Surrogate-model predictions

Compound  Space group  Case  Functional  Result
sapphire (Al$_2$O$_3$)  -  C–Cl complex (C$_\text{O}$–Cl$_\text{i}$)  surrogate HSE06 hybrid DFT  association energy (energy released on pairing) for C$_\text{O}^{••••••}$ + Cl$_\text{i}^{•}$ -> (C$_\text{O}$-Cl$_\text{i}$)$^{•••••••}$ -1.08 eV
HfO2  Pca21  Cd on Hf's site next to F on O's site  ML-HSE06 hybrid DFT  association energy (energy released on pairing) for Cd$_\text{Hf}$′ + F$_\text{O}^{•}$ -> (Cd$_\text{Hf}$-F$_\text{O}$)$^{×}$ 0.62 eV
monoclinic ZrO2  P21/c  Ba on Zr's site next to Be on Zr's site  estimated HSE06 hybrid DFT  association energy (energy released on pairing) for Ba$_\text{Zr}$′′ + Be$_\text{Zr}$′′ -> (Ba$_\text{Zr}$-Be$_\text{Zr}$)′′′′ 0.28 eV
4H-SiC  P63mc  Pt on Si's site next to Ti on Si's site  surrogate HSE06 hybrid DFT  association energy (energy released on pairing) for neutral defects 0.19 eV